La4N2Se3 (C2/m, monoclinic) by ML-r²SCAN+rVV10 and r²SCAN → strongest infrared line wavenumber 397 cm⁻¹
Au3Cu15Mg8Y6 (Immm, orthorhombic) by ML-DFT-r2SCAN → longitudinal speed of sound 4.3 km s⁻¹
Cr6CaS8 (R-3, rhombohedral) by ML-DFT-r2SCAN → density of states at the Fermi level 0.19 per eV per atom
MnNiPb2O6 (P-1, triclinic) by ML-r²SCAN+U → density of states effective mass for electrons 0.8 mₑ
CuIrPO4 (Pnma) by ML-r²SCAN+U → elastic stiffness constant C12 91 GPa
Cd2ZnTe3 (Cc), Ni on Zn's site by ML-DFT-HSE06 (remark: further charges may be stable) → charge-state transition level (0/−) under the CBM 0.6 eV
Fm-3m Al(111) on P63/mmc Er(0001) by ML-r²SCAN+rVV10 → work function difference (Al minus Er) 0.7 eV
Bi2Ba2O5 (P-31m, trigonal), at 300 K by ML-DFT-r2SCAN → lattice thermal conductivity along the c axis 1.3 W/mK
Rh4BaAs3 (Pm, monoclinic) by ML-DFT-r2SCAN → unscreened Drude plasma frequency ħω_p 2.7 eV
Si0.92Nb0.08O1.509N0.354 glass by ML-r²SCAN+rVV10 (remark: a learned potential made the glass) → mean nearest-neighbour bond distance 1.70 Å
Al7LuTe16O44 (P1, triclinic) by ML-DFT-r2SCAN → estimated volumetric deformation potential of the energy gap 0.8 eV
GeAs2 (Pa-3) by ML-DFT-r2SCAN → lowest plasmon excitation energy 18 eV
Rb4GeS4 (P2_1/c, monoclinic) by ML-r²SCAN shifted to the HSE06 gap → long-wavelength birefringence 0.014
Bi3La2Ca4N2 (F-43m, cubic) by ML-r²SCAN+rVV10 → bulk modulus of elasticity 51 GPa
NiSi2P3 (Imm2) by ML-DFT-r2SCAN → unscreened Drude plasma frequency ħω_p 2.7 eV
CsY(SeO3)Cl2 (P-1) by ML-DFT-r2SCAN → total integrated IR intensity 3413 km/mol
SiGe4Pt3S16 (R3m, rhombohedral) by ML-r²SCAN shifted to the HSE06 gap → birefringence value (Δn) at λ = 589 nm 0.3
Pt2NiCuZn2Hf (P3m1, trigonal) by ML-DFT-r2SCAN → minimum Drude plasma frequency over polarization directions 4.0 eV
YP2 (Cmcm) by ML-DFT-r2SCAN → longitudinal speed of sound 6.2 km s⁻¹
Zn9Cu4Sr (I4/mcm, tetragonal) by ML-DFT-r2SCAN → imaginary dielectric function ε_2 (interband only) at 3 eV 12
Ag2Cu2Mn4N (I4/mmm, tetragonal) by ML-DFT-r2SCAN → magnetic polarization J 0.00 T
Zn8Ge14Sb7AsSe2 (I-4m2, tetragonal) by ML-DFT-PBEsol → density ρ 5.6 g cm⁻³
La2TiO4Se (Pbcm) by ML-r²SCAN shifted to the HSE06 gap → refractive index along the c axis at 589 nm 2.5
Am3Eu9Sr5Ba15O4 (P-3m1, trigonal) by ML-r²SCAN+rVV10 → bulk modulus of elasticity 19 GPa